At the ML-r2SCAN level, Mg3HgF6 (P21/c) (remark: without LO-TO splitting) shows a highest Γ-point phonon frequency of 520 1/cm. At the ML model of the study of adsorption in HSE06 (starting from r2SCAN's structures) level, a (001)-oriented surface of RhPd3Si4 (Pm) shows a HSE06 adsorption energy of CO of -0.72 eV. At the ML-r2SCAN+U level, Li4CoCr3O8 (Cm) shows an electron effective mass of 7.2 m0. According to ML-r2SCAN+rVV10 with HSE06 band edges, O replacing Sb in Ag3SbSe4 (Pmn21) (in the growth environment that most promotes this defect) (remark: further charges may be stable) has a defect formation energy at mid-gap of 2.15 eV. According to ML-r2SCAN+U, Li5Fe2SbAsO10 (C2221) has an enthalpy of formation of -1.90 eV/atom. According to ML-r2SCAN, Ni with Bi in solid solution (500 K) has a free energy change per solute atom on segregation from the bulk to grain boundaries of -1.16 eV. According to ML-r2SCAN+rVV10 with HSE06 band edges, the cubic germanium (100)/cubic beryllium selenide (110) heterojunction has a valence band discontinuity ΔE_v (positive if higher in the film) of 1.84 eV. According to ML-r2SCAN, CsCa2GaO5F3 (P1) has a m_h of 15.6 m0. At the ML-HSE06 level, Rb2SbCl5 (C2) shows an estimated band gap of 3.63 eV. At the ML-r2SCAN+rVV10 level, a (001)-oriented surface of Ba4HfCu3 (Pmm2) shows a surface energy γ of 0.27 J m-2. At the ML-r2SCAN+rVV10 level, a-HfAlSiON (22.3 at.% Hf, 9.2 at.% Al, 8.4 at.% Si, 30.1 at.% O and 30.1 at.% N) (remark: a learned potential made the glass) shows a modulus of elasticity of 165 GPa. According to ML-HSE06 + SOC, the In0.25Ga0.75As0.25P0.75/Al0.1875Ga0.8125P interface, (001) orientation, at the in-plane lattice constant of Al0.8125Ga0.1875As (remark: this method failed a lab check) has a valence band discontinuity ΔE_v (positive if higher in the first layer) of 0.10 eV.